Surrogate-model predictions

With ML-HSE06, we obtain for indium-site rhenium next to indium-site hafnium in c-In2O3 (remark: shallow levels aren't counted) a transition level ε(5+/4+) measured from the VBM of 0.95 eV.
With ML-predicted HSE06, we obtain for iron in an interstitial position next to iron in an interstitial position in rhombohedral AlLaO3 in R-3c a pairing energy (neutral pair from neutral constituents, > 0 is attractive) of 0.54 eV.
With surrogate HSE06, we obtain for F on O's site next to Lu on Ga's site in InGaZnO4 in P2/m (an ordered alloy) a pairing energy (neutral pair from neutral constituents, > 0 is attractive) of 0.21 eV.
Calculations on lanthanum-site rhenium next to lanthanum-site germanium in hexagonal La2O3 in P-3m1 with ML-predicted HSE06 yield a pairing energy ((Ge_La–Re_La)^{0} from Ge_La^{-} + Re_La^{+}, > 0 is attractive) of 0.68 eV.
With surrogate HSE06, we obtain for beryllium-site copper next to oxygen-site chlorine in bromellite (BeO) (remark: shallow levels aren't counted) a transition level ε(0/2−) measured from the VBM of 8.37 eV.
With surrogate HSE06, we obtain for boron-site copper next to nitrogen-site carbon in zinc-blende BN a pairing energy ((C_N–Cu_B)^{2+} from C_N^{+} + Cu_B^{+}, > 0 is attractive) of 1.93 eV.
Calculations on sodium in an interstitial position next to oxygen-site fluorine in baddeleyite-type HfO2 with ML-predicted HSE06 yield a pairing energy (neutral pair from neutral constituents, > 0 is attractive) of 0.7 eV.
With ML-predicted HSE06, we obtain for interstitial iron (Fe_i) diffusion in 4H-CSi in P6_3mc (q = +1) a migration barrier of 2.24 eV.
Calculations on oxygen-site chlorine next to copper-site aluminum in Cu2O in Pn-3m with surrogate HSE06 yield a pairing energy ((Al_Cu–Cl_O)^{+} from Al_Cu^{0} + Cl_O^{+}, > 0 is attractive) of 0.8 eV.
With surrogate HSE06, we obtain for arsenic-site phosphorus next to arsenic-site fluorine in cubic AsGa a pairing energy ((F_As–P_As)^{0} from F_As^{0} + P_As^{0}, > 0 is attractive) of 0.34 eV.
Calculations on germanium-site tantalum next to oxygen-site selenium in rutile GeO2 with ML-predicted HSE06 (remark: shallow levels aren't counted) yield a transition level ε(2+/+) measured from the VBM of 0.65 eV.
With ML-estimated HSE06, we obtain for iron in an interstitial position next to nitrogen-site arsenic in alpha-GaN (remark: shallow levels aren't counted) a transition level ε(+/0) measured down from the CBM of 0.53 eV.
With ML-predicted HSE06, we obtain for zirconium-site tungsten next to zirconium-site carbon in monoclinic O2Zr in P2_1/c a pairing energy (Fermi level at the host's own trapped hole's level, > 0 is attractive) of 0.06 eV.
Calculations on migration of the La_Ga–v_Ga pair in β-Ga2O3 in C2/m (q = -3) with estimated r²SCAN yield a migration barrier of 2.34 eV.
With surrogate HSE06, we obtain for aluminum-site sodium next to aluminum-site hafnium in alpha-Al2O3 a pairing energy (neutral pair from neutral constituents, > 0 is attractive) of 6.51 eV.
With surrogate HSE06, we obtain for B on Si's site next to interstitial O in alpha-quartz SiO2 in P3221 (remark: shallow levels aren't counted) a transition level ε(+/0) measured from the VBM of 1.23 eV.